Compound  Symmetry  Functional  Refractive index at 589 nm
CaN2H6Cl2  I222, orthorhombic  ML-r2SCAN+rVV10 shifted to the HSE06 gap  1.6
CuSr2F6  P2/m, monoclinic  ML-r2SCAN+U shifted to the HSE06 gap  1.5
Ge9H12N6OS  P-1, triclinic  ML-r2SCAN+rVV10 shifted to the HSE06 gap  2.2
Bi2Rb3Cl9  P-3m1, trigonal  ML-r2SCAN shifted to the HSE06 gap+SOC  2.0
TaCa3NaO6  R-3c, rhombohedral  ML-r2SCAN shifted to the HSE06 gap  1.9
C16H10As2OS  P-1, triclinic  ML-r2SCAN+rVV10 shifted to the HSE06 gap  2.0
CsMgPO4  R-3  ML-r2SCAN shifted to the HSE06 gap  1.6
CaCuH3  Ibca  ML-r2SCAN shifted to the HSE06 gap  2.6
NiIn2Te4  R-3m  ML-r2SCAN shifted to the HSE06 gap+SOC  3.8
PtAg2Rb2S4  P-3, trigonal  ML-r2SCAN shifted to the HSE06 gap  3.1
C12H9N5PtS2  P-1, triclinic  ML-r2SCAN+rVV10 shifted to the HSE06 gap  2.1
TaCs2Cl4F2  P-1, triclinic  ML-r2SCAN+U shifted to the HSE06 gap  1.7
Cr2GeMnS6  R3, rhombohedral  ML-r2SCAN shifted to the HSE06 gap  3.9
W2Ti13O32  Fmmm, orthorhombic  ML-r2SCAN shifted to the HSE06 gap+SOC  2.6
Ni2Sr5F12  C2/m, monoclinic  ML-r2SCAN+U shifted to the HSE06 gap  1.5
Mo6Fe6LaSr11O36  P1, triclinic  ML-r2SCAN+U shifted to the HSE06 gap  2.2